Neural-network predictions.

ML-r²SCAN+rVV10 with HSE06 band edges gives orthorhombic BaTiO3(100) with a rhombohedral NaHoS2(10-14) overlayer (remark: 4f levels left out) a valence offset (film less substrate) of 1.9 eV.
an ML model of a learned potential predicts that a-As12Si6Te67Se15 has a density of 5.2 g/cm³.